formula & space group & system & theory & remark & result \\
\hline
SrGeO$_2$ & I$\bar{4}$2d, no. 122 & - & ML-DFT (r2SCAN) & - & m$_h$ 0.88 m₀ \\
NaF (001) with an Au (111) overlayer & - & - & ML-r²SCAN+rVV10 & this method failed a lab check & work of separation (WoS) 0.40 J/m2 \\
Rb7KPd4I24 & I-42m & - & ML-HSEsol & - & ΔH$_f$ -0.84 eV atom⁻¹ \\
ZnTe$_3$ & Im$\bar{3}$m, no. 229 & (310) surface & ML-r²SCAN+rVV10 & - & surface energy 0.30 J/m2 \\